compound	symmetry	case	method	E_surf [J m⁻²]
Cu2Ni2H	Cmce	(010) surface	ML-PBEsol	1.8